Rough figures, taken from calculations and perturbed at random

[approximate r2SCAN] GaN [P63mc], magnesium migration by the vacancy mechanism, wurtzite, on Ga's site, paired with a vacancy of Ga, charge -4 (remark: The guest and the vacancy have formal charges of one sign, so they may repel, and be kept together only by the definition): rate-limiting migration barrier (within the (0 0 1) plane) = 2.54 eV
[approximate HSE06] tetragonal SrTiO3, Sc at a Ti site beside substitutional La on the Sr sublattice (remark: sensitive to the host's soft mode; the perfect host can distort, which the reference lacks): binding energy of the neutral pair = 3.13 eV
[approximate r2SCAN] HfSiO4 [I41/amd], Al migration by the interstitial mechanism, zircon-type, charge +3: migration energy (along [0 0 1]) = 0.39 eV
[approximate HSE06] cubic In2O3, V_In defect immediately neighbouring F at a site normally held by O (remark: the host may rearrange around F_O–v_In(+2); v_In(+2) can rearrange into a lower defect; the host may rearrange around v_In(+2)): binding energy (positive if they attract) (Fermi level at the host's own trapped hole's level) = 0.25 eV